Learned estimates of DFT results for known or invented materials (not first-principles results)

formula; symmetry; functional; result
Y5LiS8; I-4; ML-HSE06; high-frequency relative permittivity 6.61
Fe9Te2Se4S3; Iba2; ML-r2SCAN; ε∞ (r2SCAN) 11.4
Ag3AsS4; Pmn21; ML-r2SCAN; ε∞ (r2SCAN) 7.32
Sr2TaWO6; Fm-3m; ML-r2SCAN+U and HSE06; high-frequency relative permittivity 5.97
ordered Hf0.5Zr0.5I4; P4/mmm; ML-r2SCAN; ε∞ (r2SCAN) 4.98
HfZr2Al3Rh3O15; Cm; ML-PBE0; high-frequency relative permittivity 4.39
CsRbNaVO4; I-4; ML-r2SCAN; ε∞ (r2SCAN) 2.84
ordered Mg0.5Cd0.5GeP2; I-4; ML-r2SCAN; high-frequency relative permittivity 9.5
Ba5(AsO4)3F; P-1; ML-r2SCAN; high-frequency relative permittivity 3.02
HoIn3Cl6; R3; ML-r2SCAN; ε∞ (r2SCAN) 3.89
stannite-type CuZn2GaS4; -; ML-r2SCAN; high-frequency relative permittivity 6.30
K2PtCl6; Fm-3m; ML-HSE06; high-frequency relative permittivity 3.18